Surrogate-model predictions

TiRu(111) [Pm-3m] grown on Ga4GeO8(20-1) [C2/m] / ML-estimated r2SCAN+rVV10 (remark: this method failed a lab check: work of separation) / work of separation 1.7 J/m²
diplatinum silicide (100) [I4/mmm] grown on titanium trialuminide (001) [I4/mmm] / ML-estimated r2SCAN+rVV10 / work of separation 3.7 J/m²